Calculated results with some random noise added

compound & case & theory & remark & diffusion barrier (in all three dimensions) [eV] \\
\hline
Si & C_Si–V_Si complex carrying total charge 0, diamond-cubic, unpaired electrons: 2 & approximate r2SCAN & If the spin changes on the way, to 0 unpaired electrons, the barrier in r2SCAN could be as low as 2.46 eV; If the spin changes on the way, to 0 unpaired electrons, the barrier in HSE06 could be as low as 2.37 eV & 2.76 \\